Machine-learning estimates, not calculations

At the ML-predicted r2SCAN+rVV10 level, the β′-NbRu(110)/tetragonal Mo₂B(101) interface shows a work of separation of 5.3 J/m².
At the ML-predicted r2SCAN+rVV10 level, the tetragonal NbPd₃(101)/tetragonal NbAs(001) interface shows a work of separation of 5 J/m².
At the ML-predicted r2SCAN+rVV10 level, the rhombohedral Ba₂PCl(10-14)/tetragonal Ba₃In₂O₆(001) interface shows a work of separation of 0.71 J/m².
At the ML-predicted r2SCAN+rVV10 level, the cubic ScAl₃(100)/hexagonal Ru(10-10) interface shows a work of separation of 4.4 J/m².
At the ML-predicted r2SCAN+rVV10 level, the orthorhombic Y₃Ge₅(010)/bcc Li(110) interface shows a work of separation of 1.52 J/m².
At the ML-predicted r2SCAN+rVV10 level, the orthorhombic Pd₇Se₄(010)/rhombohedral Ba₂NF(01-12) interface (remark: this method failed a lab check: work of separation) shows a work of separation of 1.42 J/m².
According to ML-predicted r2SCAN+rVV10, the hexagonal NdGa₂(10-12)/tetragonal SnO(001) interface (remark: this method failed a lab check: work of separation) has a work of separation of 0.95 J/m².
According to ML-predicted r2SCAN+rVV10, the hexagonal PdTe(10-11)/tetragonal Rb₂HgO₂(001) interface (remark: this method failed a lab check: work of separation) has a work of separation of 0.3 J/m².
According to ML-predicted r2SCAN+rVV10, the orthorhombic Hf₃AlN(001)/bcc V(110) interface has a work of separation of 4.01 J/m².
According to ML-predicted r2SCAN+rVV10, the rhombohedral RbHoSe₂(10-14)/ε-ZnO₂H₂(010) interface has a work of separation of 0.9 J/m².
According to ML-predicted r2SCAN+rVV10, Fm-3m CeO2(111) on P-3m1 PtS2(0001) has a work of separation of 0.39 J/m².
At the ML-predicted r2SCAN+rVV10 level, the bcc K(110)/orthorhombic Cu₃Sn(021) interface shows a work of separation of 1.11 J/m².
At the ML-predicted r2SCAN+rVV10 level, the orthorhombic BaPd(010)/rhombohedral Ba₃W₂O₉(11-20) interface (remark: this method failed a lab check: work of separation) shows a work of separation of 0.7 J/m².
At the ML-predicted r2SCAN+rVV10 level, P6222 NbGe2(0001) on Fm-3m La(111) shows a work of separation of 2.8 J/m².
At the ML-predicted r2SCAN+rVV10 level, the fcc Au(111)/tetragonal MgSiAs₂(001) interface (remark: this method failed a lab check: work of separation) shows a work of separation of 1.56 J/m².
According to ML-predicted r2SCAN+rVV10, the WC-type MoP(0001)/rhombohedral MgTiO₃(0001) interface (remark: this method failed a lab check: work of separation) has a work of separation of 1.54 J/m².